Machine-learning estimates, not calculations

Compound  Space group  System  Method  Remark  Result
rutile SnO2  P42/mnm  In on Sn's site next to Li on Sn's site  ML-predicted HSE06 hybrid DFT  shallow levels aren't counted  (0/+) thermodynamic transition level above the valence band edge 0.67 eV
zinc-blende CdTe  F-43m  F on Te's site next to interstitial vanadium (V, which isn't a vacancy)  surrogate HSE06 hybrid DFT  shallow levels aren't counted  (2+/3+) thermodynamic transition level above the valence band edge 0.09 eV
beta-Ga$_2$O$_3$  No. 12  nitrogen on the oxygen site next to tellurium on the oxygen site  ML-predicted HSE06 hybrid DFT  shallow levels aren't counted  (+/2+) thermodynamic transition level above the valence band edge 1.5 eV
θ-Al$_2$O$_3$  No. 12  gallium on the oxygen site next to lithium on the aluminum site  ML-HSE06 hybrid DFT  shallow levels aren't counted  (2+/3+) thermodynamic transition level above the valence band edge 2.06 eV
o-HfO$_2$  No. 29  tantalum on the hafnium site next to a lithium interstitial  ML-estimated HSE06 hybrid DFT  shallow levels aren't counted  (3-/2-) thermodynamic transition level above the valence band edge 5.22 eV
zircon-type ZrSiO$_4$  -  germanium on the silicon site next to a carbon interstitial  ML-HSE06 hybrid DFT  shallow levels aren't counted  (0/+) thermodynamic transition level above the valence band edge 3.45 eV
zincblende Si$_{0.5}$Ge$_{0.5}$  -  bismuth on the germanium site next to a manganese interstitial, ordered arrangement of the alloy atoms  ML-estimated HSE06 hybrid DFT  shallow levels aren't counted  (0/+) thermodynamic transition level above the valence band edge 0.92 eV
m-ZrO$_2$  -  silicon on the zirconium site next to a hydrogen interstitial  estimated HSE06 hybrid DFT  shallow levels aren't counted  (-/+) thermodynamic transition level above the valence band edge 3.61 eV
beta-SiC  -  antimony on the carbon site next to antisite silicon on the carbon sublattice  estimated HSE06 hybrid DFT  shallow levels aren't counted  (+/2+) thermodynamic transition level above the valence band edge 0.31 eV
rutile (TiO$_2$)  -  manganese interstitial next to a manganese interstitial  ML-HSE06 hybrid DFT  shallow levels aren't counted  (6+/7+) thermodynamic transition level above the valence band edge 0.7 eV
2H-MoS$_2$  No. 194  boron on the molybdenum site next to potassium on the molybdenum site  ML-predicted HSE06 hybrid DFT  shallow levels aren't counted  (2-/-) thermodynamic transition level above the valence band edge 0.7 eV
sinoite (Si$_2$N$_2$O)  -  gallium on the silicon site next to lithium on the silicon site  ML-estimated HSE06 hybrid DFT  shallow levels aren't counted  (3-/2-) thermodynamic transition level above the valence band edge 3.22 eV
hexagonal La$_2$O$_3$  No. 164  silver on the lanthanum site next to chlorine on the oxygen site  ML-estimated HSE06 hybrid DFT  shallow levels aren't counted  (2-/-) thermodynamic transition level above the valence band edge 5.18 eV
bixbyite In$_2$O$_3$  No. 206  zinc on the indium site next to an iron interstitial  ML-estimated HSE06 hybrid DFT  shallow levels aren't counted  (+/2+) thermodynamic transition level above the valence band edge 1.37 eV
low quartz (SiO$_2$)  -  nitrogen on the oxygen site next to phosphorus on the oxygen site  ML-estimated HSE06 hybrid DFT  shallow levels aren't counted  (0/+) thermodynamic transition level above the valence band edge 2.89 eV
ZnO  -  silver on the zinc site next to copper on the zinc site  estimated HSE06 hybrid DFT  shallow levels aren't counted  (0/+) thermodynamic transition level above the valence band edge 0.27 eV
CuAu-type In$_{0.5}$Ga$_{0.5}$As  -  manganese on the gallium site next to a nitrogen interstitial, ordered arrangement of the alloy atoms  ML-estimated HSE06 hybrid DFT  shallow levels aren't counted  (-/0) thermodynamic transition level above the valence band edge 0.44 eV
InGaZnO$_4$  No. 10  rhenium on the zinc site next to zirconium on the gallium site, ordered arrangement of the alloy atoms  ML-estimated HSE06 hybrid DFT  shallow levels aren't counted  (4+/5+) thermodynamic transition level above the valence band edge 0.67 eV
GaN  -  gallium vacancy next to a chlorine interstitial  ML-predicted HSE06 hybrid DFT  shallow levels aren't counted  (2-/-) thermodynamic transition level above the valence band edge 1.98 eV
rutile GeO2  P42/mnm  C on O's site next to P on O's site  surrogate HSE06 hybrid DFT  shallow levels aren't counted  (+/3+) thermodynamic transition level above the valence band edge 1.74 eV
ZnTe  -  fluorine on the tellurium site next to selenium on the tellurium site  estimated HSE06 hybrid DFT  shallow levels aren't counted  (-/+) thermodynamic transition level above the valence band edge 1.53 eV
2H-WS$_2$  -  fluorine on the sulfur site next to selenium on the sulfur site  ML-HSE06 hybrid DFT  shallow levels aren't counted  (0/+) thermodynamic transition level above the valence band edge 0.65 eV
Si  -  nitrogen interstitial next to the silicon self-interstitial  surrogate HSE06 hybrid DFT  shallow levels aren't counted  (-/+) thermodynamic transition level above the valence band edge 1.09 eV
rhombohedral LaAlO3  R-3c  B on La's site next to Cu on La's site  ML-HSE06 hybrid DFT  shallow levels aren't counted  (-/0) thermodynamic transition level above the valence band edge 1.13 eV
diamond (C)  -  sulfur on a lattice site next to a nitrogen interstitial  ML-predicted HSE06 hybrid DFT  shallow levels aren't counted  (0/+) thermodynamic transition level above the valence band edge 3.53 eV
beta-Si3N4  P63/m  B on Si's site next to Mn on Si's site  ML-HSE06 hybrid DFT  shallow levels aren't counted  (0/+) thermodynamic transition level above the valence band edge 0.24 eV
h-BN  No. 194  molybdenum on the boron site next to a cobalt interstitial  ML-HSE06 hybrid DFT  shallow levels aren't counted  (0/+) thermodynamic transition level above the valence band edge 3.16 eV
wurtzite BeO  P63mc  Ga on O's site next to W on Be's site  ML-estimated HSE06 hybrid DFT  shallow levels aren't counted  (2-/-) thermodynamic transition level above the valence band edge 7.03 eV
ceria (CeO$_2$)  No. 225  carbon on the oxygen site next to an oxygen vacancy  ML-HSE06 hybrid DFT  shallow levels aren't counted  (+/2+) thermodynamic transition level above the valence band edge 2.36 eV
ordered Hf$_{0.5}$Zr$_{0.5}$O$_2$  No. 7  calcium on the zirconium site next to a copper interstitial, ordered arrangement of the alloy atoms  ML-HSE06 hybrid DFT  shallow levels aren't counted  (3-/-) thermodynamic transition level above the valence band edge 5.03 eV
tetragonal SnO  -  oxygen vacancy next to a cobalt interstitial  surrogate HSE06 hybrid DFT  shallow levels aren't counted  (+/2+) thermodynamic transition level above the valence band edge 0.54 eV
cubic Y$_2$O$_3$  No. 206  nitrogen on the oxygen site next to a chlorine interstitial  surrogate HSE06 hybrid DFT  shallow levels aren't counted  (4+/5+) thermodynamic transition level above the valence band edge 0.46 eV